Task: estimate the ML-DFT-r2SCAN result for Y8Ge3Te3As4Se6 (P-62m, No. 189).
Answer: T_vis of a 10 nm film 42.9 %